These calculated values have been blurred a little, so none is exact

SnO2 (space group P42/mnm), K migration by the interstitial mechanism, rutile, charge +1 / approximate r2SCAN / migration energy (along [0 0 1]) 0.15 eV
Si2N2O, Mn interstitial, q = 0, orthorhombic, unpaired electrons: 3 / approximate r2SCAN (remark: In HSE06 the form with 5 unpaired electrons is 0.12 eV lower, and its own barrier is 0.47 eV) / energy barrier for diffusion (excluding formation) (along [0 0 1]) 1.04 eV
LaAlO3 (space group R-3c), +3 state of substitutional F on the O sublattice diffusing with a O vacancy, rhombohedral / approximate HSE06 (remark: The guest and the vacancy have formal charges of one sign, so they may repel, and be kept together only by the definition) / energy barrier for diffusion (excluding formation) (in all three dimensions) 1.07 eV
Al2O3, +1 state of interstitial H atoms, θ-phase / approximate HSE06 / kinetic barrier to long-range diffusion (along [0 1 0]) 0.3 eV
La2O3 (space group P-3m1), interstitial Pd atom carrying total charge +2, hexagonal / approximate r2SCAN / long-range migration barrier (within the (0 0 1) plane) 1.71 eV